At the ML model of a dielectric-dependent hybrid+SOC level, the PbHf0.25Ti0.75O3/Ca0.5Pb0.5Hf0.75Ti0.25O3 interface (substrate: PbHf0.5Ge0.5O3(001)) (remark: this method failed a lab check) shows an electron barrier from the first layer into the second of 0.96 eV.
According to an ML model of a dielectric-dependent hybrid+SOC, Ba0.5Ca0.5HfO3/SrSnO3 on Ba0.5Ca0.5SnO3(001) (remark: this method failed a lab check) has an electron barrier from the first layer into the second of -1.94 eV.
At the ML model of a dielectric-dependent hybrid+SOC level, the KTa0.25Nb0.75O3/Ba0.5Sr0.5ZrO3 interface (substrate: SrTiO3(001)) (remark: this method failed a lab check) shows an electron barrier from the first layer into the second of 2.22 eV.
At the ML model of a dielectric-dependent hybrid+SOC level, the BaHf0.25Ti0.75O3/LaScO3 interface (substrate: NaNbO3(001)) (remark: this method failed a lab check) shows an electron barrier from the first layer into the second of 2.83 eV.
At the ML model of a dielectric-dependent hybrid+SOC level, β-Al0.75In0.5Ga0.75O3/β-Al1.5In0.25Ga0.25O3 on β-Ga2O3(001) (remark: this method failed a lab check) shows an electron barrier from the first layer into the second of 0.83 eV.
At the ML model of a dielectric-dependent hybrid+SOC level, KTa0.25Nb0.75O3/Ba0.5Pb0.5TiO3 on K0.5Na0.5NbO3(001) (remark: this method failed a lab check) shows an electron barrier from the first layer into the second of 0.38 eV.
According to an ML model of a dielectric-dependent hybrid+SOC, the BiSc0.75In0.25O3/Sr0.5Pb0.5SnO3 interface (substrate: BaSnO3(001)) (remark: this method failed a lab check) has an electron barrier from the first layer into the second of -0.60 eV.
At the ML model of a dielectric-dependent hybrid+SOC level, the LaScO3/BaSn0.25Ti0.75O3 interface (substrate: PbSnO3(001)) (remark: this method failed a lab check) shows an electron barrier from the first layer into the second of -2.70 eV.
At the ML model of a dielectric-dependent hybrid+SOC level, the LaScO3/K0.5Ag0.5TaO3 interface (substrate: SrTiO3(001)) (remark: this method failed a lab check) shows an electron barrier from the first layer into the second of -2.55 eV.
At the ML model of a dielectric-dependent hybrid+SOC level, the La0.5Bi0.5InO3/Sr0.5Pb0.5Hf0.75Sn0.25O3 interface (substrate: SrZr0.5Sn0.5O3(001)) (remark: this method failed a lab check) shows an electron barrier from the first layer into the second of 0.33 eV.
According to an ML model of a dielectric-dependent hybrid+SOC, the Ca0.5Pb0.5HfO3/Sr0.5Pb0.5HfO3 interface (substrate: BaZr0.75Ti0.25O3(001)) (remark: this method failed a lab check) has an electron barrier from the first layer into the second of -0.34 eV.
According to an ML model of a dielectric-dependent hybrid+SOC, the Na0.5Ag0.5TaO3/LaSc0.25In0.75O3 interface (substrate: NdScO3(001)) (remark: this method failed a lab check) has an electron barrier from the first layer into the second of 1.75 eV.
According to an ML model of a dielectric-dependent hybrid+SOC, the Ba0.5Pb0.5TiO3/NaSbO3 interface (substrate: Ba0.5Pb0.5TiO3(001)) (remark: this method failed a lab check) has an electron barrier from the first layer into the second of -1.18 eV.
According to an ML model of a dielectric-dependent hybrid+SOC, the β-Al1.25In0.25Ga0.5O3/β-(Al0.625Ga0.375)2O3 interface (substrate: β-Al0.25Ga1.75O3(001)) (remark: this method failed a lab check) has an electron barrier from the first layer into the second of 0.45 eV.
According to an ML model of a dielectric-dependent hybrid+SOC, CaSn0.5Ti0.5O3/SrTiO3 on LaScO3(001) (remark: this method failed a lab check) has an electron barrier from the first layer into the second of -0.82 eV.
According to an ML model of a dielectric-dependent hybrid+SOC, the LaGaO3/BiScO3 interface (substrate: BiScO3(001)) (remark: this method failed a lab check) has an electron barrier from the first layer into the second of -1.04 eV.
According to an ML model of a dielectric-dependent hybrid+SOC, the KTa0.25Nb0.75O3/LaGa0.5Sc0.5O3 interface (substrate: SrTiO3(001)) (remark: this method failed a lab check) has an electron barrier from the first layer into the second of 3.63 eV.
At the ML model of a dielectric-dependent hybrid+SOC level, β-In0.25Ga1.75O3/β-Al0.5In0.5GaO3 on β-In0.5Ga1.5O3(010) (remark: this method failed a lab check) shows an electron barrier from the first layer into the second of 0.19 eV.
According to an ML model of a dielectric-dependent hybrid+SOC, BaTiO3/BaZrO3 on PrScO3(001) (remark: this method failed a lab check) has an electron barrier from the first layer into the second of 1.38 eV.
At the ML model of a dielectric-dependent hybrid+SOC level, the Y0.5Bi0.5GaO3/AgNbO3 interface (substrate: KTa0.25Nb0.75O3(001)) (remark: this method failed a lab check) shows an electron barrier from the first layer into the second of -1.97 eV.
According to an ML model of a dielectric-dependent hybrid+SOC, the Sr0.5Ca0.5HfO3/YInO3 interface (substrate: KNbO3(001)) (remark: this method failed a lab check) has an electron barrier from the first layer into the second of -0.97 eV.
At the ML model of a dielectric-dependent hybrid+SOC level, β-In0.25Ga1.75O3/β-Al1.5In0.5O3 on β-Al0.25Ga1.75O3(001) (remark: this method failed a lab check) shows an electron barrier from the first layer into the second of 0.96 eV.
According to an ML model of a dielectric-dependent hybrid+SOC, the BaTiO3/LaScO3 interface (substrate: YLuO3(001)) (remark: this method failed a lab check) has an electron barrier from the first layer into the second of 2.80 eV.
According to an ML model of a dielectric-dependent hybrid+SOC, the β-Ga2O3/β-(Al0.75In0.25)2O3 interface (substrate: β-Al0.5Ga1.5O3(−201)) (remark: this method failed a lab check) has an electron barrier from the first layer into the second of 0.96 eV.